Machine-learning estimates, not calculations

ML-estimated r²SCAN+rVV10 gives Pnma Ni2Si(001) on R-3m LiPb(01-12) a work of separation of 2.29 J/m². ML-estimated r²SCAN+rVV10 gives D03 LaMg$_3$(100) deposited on hexagonal YB$_2$(10$\bar{1}$1) a work of separation of 1.94 J/m². ML-estimated r²SCAN+rVV10 gives Fddd RuAl2(001) on P63/mmc InSe(0001) a work of separation of 0.6 J/m². ML-estimated r²SCAN+rVV10 predicts that I41md NbP(001) on I-42d CdSnP2(100) (remark: this method failed a lab check: work of separation) has a work of separation of 2.62 J/m². ML-estimated r²SCAN+rVV10 gives R3m GeTe(11-20) on I-42d AgGaTe2(110) a work of separation of 0.67 J/m². ML-estimated r²SCAN+rVV10 gives I4/mmm Y2BiO2(001) on P-43m Cu3NbS4(100) (remark: this method failed a lab check: work of separation) a work of separation of 1.98 J/m². ML-estimated r²SCAN+rVV10 predicts that cubic ZrO$_2$(111) deposited on rhombohedral InSe(0001) has a work of separation of 0.26 J/m². ML-estimated r²SCAN+rVV10 predicts that rhombohedral CaCN$_2$(01$\bar{1}$2) deposited on cubic GaP(110) has a work of separation of 0.98 J/m². ML-estimated r²SCAN+rVV10 predicts that cubic CdS(111)A deposited on orthorhombic PbBr$_2$(001) has a work of separation of 0.44 J/m². ML-estimated r²SCAN+rVV10 predicts that a film of Pt$_3$Sn(111) on rock salt-type HfN(110) (remark: this method has passed no lab check, and failed one on pairs that react) has a work of separation of 3.9 J/m². ML-estimated r²SCAN+rVV10 predicts that CuPd(110) on BaF2(111) (fluorite structure) (remark: this method failed a lab check: a work of adhesion's change between two substrates) has a work of separation of 0.63 J/m². ML-estimated r²SCAN+rVV10 predicts that C15 ZrW$_2$(110) deposited on cubic PbTe(110) (remark: this method failed a lab check: work of separation) has a work of separation of 2.2 J/m². ML-estimated r²SCAN+rVV10 predicts that P21/m V2O5(001) on F-43m BeS(111)B has a work of separation of 0.89 J/m². ML-estimated r²SCAN+rVV10 predicts that P63/mmc Hf(0001) on I4/mmm Sr2TiO4(001) (remark: this method failed a lab check: work of separation) has a work of separation of 1.58 J/m². ML-estimated r²SCAN+rVV10 predicts that cubic TiIr$_3$(100) deposited on monoclinic TaSb$_2$(10$\bar{1}$) has a work of separation of 2.82 J/m². ML-estimated r²SCAN+rVV10 predicts that β-W(110) deposited on chalcopyrite AgGaTe$_2$(110) (remark: this method failed a lab check: work of separation) has a work of separation of 2.37 J/m². ML-estimated r²SCAN+rVV10 predicts that I41/a CaWO4(001) on F-43m BN(110) has a work of separation of 1.09 J/m². ML-estimated r²SCAN+rVV10 gives Pm-3m KMgF3(110) on Fd-3m Ge(100) a work of separation of 0.56 J/m². ML-estimated r²SCAN+rVV10 gives cubic YP(100) deposited on orthorhombic VB(010) a work of separation of 2.44 J/m². ML-estimated r²SCAN+rVV10 predicts that rhombohedral LaCuO$_3$(01$\bar{1}$2) deposited on anti-Ruddlesden–Popper Ca$_4$Bi$_2$O(001) (remark: this method failed a lab check: work of separation) has a work of separation of 2.56 J/m². ML-estimated r²SCAN+rVV10 gives fcc Pt(100) deposited on orthorhombic ZrGe$_2$(021) a work of separation of 3.96 J/m². ML-estimated r²SCAN+rVV10 predicts that tetragonal CuMnAs(001) deposited on bcc Li(110) has a work of separation of 2.19 J/m². ML-estimated r²SCAN+rVV10 predicts that hexagonal SrPd$_5$(0001) deposited on cubic Li$_3$Sb(111) (remark: this method failed a lab check: work of separation) has a work of separation of 2.1 J/m². ML-estimated r²SCAN+rVV10 gives α-V$_3$S(110) deposited on cubic MgPd(100) a work of separation of 3.25 J/m². ML-estimated r²SCAN+rVV10 gives rock-salt NdTe(100) deposited on rock-salt ErAs(100) a work of separation of 1.03 J/m². ML-estimated r²SCAN+rVV10 gives orthorhombic SrNbO$_3$(101) deposited on C49 ZrSi$_2$(010) a work of separation of 2.56 J/m². ML-estimated r²SCAN+rVV10 predicts that orthorhombic Y$_4$C$_5$(110) deposited on cubic HfRu(110) has a work of separation of 2.67 J/m². ML-estimated r²SCAN+rVV10 gives Fm-3m Pb(100) on Pm-3m Ni3Ge(111) a work of separation of 1.95 J/m². ML-estimated r²SCAN+rVV10 predicts that rhombohedral Ni$_3$S$_2$(10$\bar{1}$1) deposited on C49 ZrSi$_2$(010) has a work of separation of 2.86 J/m². ML-estimated r²SCAN+rVV10 predicts that orthorhombic IrSi(011) deposited on oP$_{10}$-CrB$_4$(100) has a work of separation of 4.45 J/m². ML-estimated r²SCAN+rVV10 predicts that a film of Nb(110) on α-MoB-type WB(110) (remark: this method has passed no lab check, and failed one on pairs that react) has a work of separation of 4.85 J/m². ML-estimated r²SCAN+rVV10 predicts that tetragonal CuAu(110) deposited on trigonal Nd$_2$O$_2$S(0001) (remark: this method failed a lab check: work of separation) has a work of separation of 1.07 J/m².